These calculated values have been blurred a little, so none is exact

crystal & symmetry & case & theory & pair binding energy (positive if bound) for Mn$_\text{Ga}$[-] + Vac$_\text{Ga}$[2-] → (Mn$_\text{Ga}$-Vac$_\text{Ga}$)[3-] [eV] \\
\hline
wurtzite GaN & P63mc & Mn on Ga's site next to a vacancy of Ga & approximate HSE06 & 0.02 \\